# Approximate values from a learned model for real and hypothetical materials (not calculations)

crystal, space group, method, result
LaNiSn3, "Pmn2_1, #31", ML-r2SCAN, estimated E_gap 0.0 eV
1L-PtSe2/Os(10-10), -, ML-r²SCAN+rVV10, rigid work of separation 2.4 J m-2
LaCd3As3, "Ama2, #40", ML-r²SCAN+rVV10, E_form -0.7 eV/atom
SrCu2Se2, "Fddd, #70", ML-HSE06, estimated E_gap 1.6 eV